Estimates, from a fitted model

# ML-estimated Debye temperature [kelvin]
SrCu2As1.4Sb0.6 = 237
Ni8Ru = 445
NiSb3 = 239
Nd3Ni6Sb2As6 = 302
YCu4O = 322
CaAg2SnSe4 (I222) = 157
SrSi2Pt2 (P4/nmm) = 248
CeH3OsO5 = 335
NiS0.4Se1.6 = 309
SrCoP = 351
YTi2Ru2 = 307
Mg0.95In0.05PdSb = 277
Fe0.1Co0.9 = 437
Sr2CuMoO5 = 376
Li3MnNb = 290
Mg0.8Pb0.2 = 231